formula & symmetry & method & remark & result \\
\hline
Y$_{5}$Al$_{3}$ & P6$_{3}$/mcm, hexagonal & ML-DFT-r2SCAN & - & free-carrier plasma frequency 1.78 eV \\
Na4SnGe2Te6 & C2 & ML-DFT-r2SCAN & - & hole eff. mass 1.11 m₀ \\
Nb$_{5}$Si$_{3}$/3C-SiC(110) interface & - & ML-r2SCAN with HSE06 band edges & this method failed a lab check & n-type barrier height 0.50 eV \\
BaZrO$_{3}$–BiScO$_{3}$ heterointerface, pseudomorphic on Ba$_{0.5}$Pb$_{0.5}$Sn$_{0.5}$Ti$_{0.5}$O$_{3}$(001) & - & an ML model of a dielectric-dependent hybrid with spin–orbit coupling & this method failed a lab check & valence band offset of BaZrO$_{3}$ with respect to BiScO$_{3}$ -1.14 eV \\
Ga$_{3}$PdRh$_{10}$ & Fd$\bar{3}$m, cubic & ML-DFT-r2SCAN & - & free-carrier plasma frequency 3.99 eV \\
stack with a mixed oxide of calcium (50%) and promethium (50%) between amorphous SiO$_{2}$ and amorphous HfO$_{2}$ at a coverage of 10.9×10¹⁴ cations/cm² & - & ML-DFT-r2SCAN & a learned potential made the glass; this method failed a lab check; the HfO2 is largely crystalline & gate threshold voltage shift -0.743 V \\
Sr$_{2}$Ca(BO$_{3}$)$_{2}$ & C2/m, monoclinic & ML-DFT-r2SCAN & - & hole eff. mass 1.94 m₀ \\
Ba$_{5}$Mg$_{19}$Fe$_{9}$Si$_{13}$ & Amm2, orthorhombic & ML-DFT-HSE06 & - & estimated E$_{g}$ 0.00 eV \\
ZnCaTi$_{2}$O$_{6}$ (110) surface & P4/mmm, tetragonal & ML-r2SCAN+rVV10 & - & specific surface energy 1.22 J m⁻² \\
amorphous Ga20Si17Sb10Te53 & - & ML-r2SCAN with HSE06's shift & a learned potential made the glass; this method failed a lab check & estimated Tauc bandgap E$_{g}$ 0.96 eV \\
amorphous Ti72Co28 oxide & - & ML-DFT-r2SCAN & a learned potential made the glass & static k value 26.9 \\
In0.75Ga0.25As/In0.25Ga0.75As on In0.375Al0.625As(001) & - & ML-HSE06 with spin–orbit coupling & this method failed a lab check & valence band offset of In$_{0.75}$Ga$_{0.25}$As with respect to In$_{0.25}$Ga$_{0.75}$As 0.08 eV \\